Surrogate-model predictions

{"compound": "hexagonal SrPd5 (11-21) on top of monoclinic magnesium metavanadate (001)", "method": "estimated r2SCAN+rVV10", "remark": "this method failed a lab check: work of separation", "interfacial work of separation [J m⁻²]": 1.22}
{"compound": "P42/mnm TaO2(110) on I4/m Nb5Se4(100)", "method": "estimated r2SCAN+rVV10", "interfacial work of separation [J m⁻²]": 0.49}
{"compound": "L12 ThRh3 (110) on top of cubic beryllium sulfide (110)", "method": "estimated r2SCAN+rVV10", "remark": "this method failed a lab check: work of separation", "interfacial work of separation [J m⁻²]": 1.82}
{"compound": "orthorhombic ditungsten carbide (101) on top of tetragonal PdHg (110)", "method": "estimated r2SCAN+rVV10", "interfacial work of separation [J m⁻²]": 2.9}
{"compound": "pyrochlore calcium pyrotantalate (100) on top of tetragonal strontium tungstate (112)", "method": "estimated r2SCAN+rVV10", "interfacial work of separation [J m⁻²]": 1.16}
{"compound": "α-Ti3SiC2 (0001) on top of cubic vanadium dihydride (110)", "method": "estimated r2SCAN+rVV10", "interfacial work of separation [J m⁻²]": 3.63}
{"compound": "cubic trimolybdenum silicide (110) on top of tetragonal pentatungsten trisilicide (110)", "method": "estimated r2SCAN+rVV10", "interfacial work of separation [J m⁻²]": 5.35}
{"compound": "palladium (001) bonded to fluorite-structured strontium fluoride (110)", "method": "estimated r2SCAN+rVV10", "remark": "this method failed a lab check: a work of adhesion's change between two substrates", "interfacial work of separation [J m⁻²]": 0.64}
{"compound": "hexagonal cadmium (0001) on top of cubic YPd3 (100)", "method": "estimated r2SCAN+rVV10", "interfacial work of separation [J m⁻²]": 2.66}
{"compound": "tetragonal molybdenum dioxide (101) on top of hexagonal LaCu2 (0001)", "method": "estimated r2SCAN+rVV10", "interfacial work of separation [J m⁻²]": 2.74}
{"compound": "bcc lithium (111) on top of hexagonal gallium(II) sulfide (0001)", "method": "estimated r2SCAN+rVV10", "remark": "this method failed a lab check: work of separation", "interfacial work of separation [J m⁻²]": 0.68}
{"compound": "cubic YZn (100) on top of bcc molybdenum (110)", "method": "estimated r2SCAN+rVV10", "interfacial work of separation [J m⁻²]": 3.74}